Surrogate-model predictions

estimated r2SCAN+rVV10 predicts that a Nb$_{3}$Al$_{2}$C(100)/NdGa$_{2}$(0001) stack has a work of separation of 3.18 J/m².
estimated r2SCAN+rVV10 gives an yttrium monosilicide (010)/lanthanum oxytelluride (102) stack (remark: this method failed a lab check: work of separation) a work of separation of 1.2 J/m².
estimated r2SCAN+rVV10 gives the calcium titanate (100)/silver(111) interface (remark: this method failed a lab check: a work of adhesion's change between two substrates) a work of separation of 0.7 J/m².
estimated r2SCAN+rVV10 predicts that I4/m Zr5Te4(110) on Fm-3m Ni(111) has a work of separation of 2.13 J/m².
estimated r2SCAN+rVV10 gives a hafnium carbide (100)/aluminum phosphide (110) stack (remark: this method failed a lab check: work of separation) a work of separation of 1.44 J/m².
estimated r2SCAN+rVV10 gives a ditungsten carbide (010)/Gd$_{3}$GaO$_{6}$(110) stack (remark: this method failed a lab check: work of separation) a work of separation of 2.04 J/m².
estimated r2SCAN+rVV10 gives Cmcm InI(010) on R-3c AlF3(10-14) a work of separation of 0.25 J/m².
estimated r2SCAN+rVV10 gives a tantalum hemicarbide (0001)/palladium ditelluride (0001) stack a work of separation of 2.69 J/m².